Estimates for ideal, clean interfaces

Calculations on bcc Cs(110)/rhombohedral Sb(0001) with ML-predicted r2SCAN+rVV10 yield a work per unit area to separate the interface into two free surfaces of 0.54 J/m^2.